Wherever a method is named below, the value is a machine-learned estimate of what it would give, not a calculation or measurement. Some random noise has been added.

Checked the ML-estimated HSE06 defect-pair binding energy for the 1NN complex of one H atom in place of a host O atom with a single Ag atom replacing Y in Y2O3 (Ia-3) (remark: all defects neutral) and got 2.1 eV.
In this work, the defect-defect binding energy for a complex of Li at an interstitial site and the Ag_i defect at nearest-neighbour separation in InGaZnO4 (remark: all defects neutral) at the ML-estimated HSE06 level is 0.7 eV.
The short answer is that the ML-estimated HSE06 binding energy (drop in energy from two distant neutral defects to one neutral pair) for C occupying one O site and As substituting for O in adjacent positions in the α-quartz SiO2 lattice is about 1.91 eV.
Within ML-estimated HSE06, the defect-pair binding energy for a complex of C occupying one S site and the Na_W substitutional defect at nearest-neighbour separation in WS2 (P63/mmc) (remark: all defects neutral) comes to 1.00 eV.
For the Sc_i defect in the first coordination shell of interstitial H in wurtzite ZnO (remark: all defects neutral), the ML-estimated HSE06 defect-pair binding energy is 1.51 eV.
The pair binding energy (neutral charge states, negative if unbound) for Ga occupying one Ti site with a single Au interstitial as its nearest neighbour in tetragonal SrTiO3, according to ML-estimated HSE06, is 0.8 eV.
For the defect binding energy (pair and separate parts all uncharged, positive means bound) of H occupying one O site directly beside the Pd-on-La substitution in La2O3 (P-3m1), ML-estimated HSE06 yields 1.09 eV.
ML-estimated HSE06 puts the defect binding energy (pair and separate parts all uncharged, positive means bound) for TiO2 (I41/amd) containing an interstitial Zr atom and the V_O defect as nearest neighbours at 0.1 eV.
The predicted binding energy (cost of moving the two defects far apart, all species neutral) for the Pd adatom in the first coordination shell of F substituting for Se in monolayer MoSe2, using ML-estimated HSE06, is 1.20 eV.
In this work, the neutral-state binding energy for Si occupying one Ti site in the first coordination shell of the La_Sr substitutional defect in SrTiO3 (I4/mcm) at the ML-estimated HSE06 level is 0.5 eV.
For reference, the ML-estimated HSE06 binding energy (drop in energy from two distant neutral defects to one neutral pair) for the nearest-neighbour configuration of the Li interstitial and an interstitial vanadium atom in AlAs (F-43m) is about 1.1 eV.
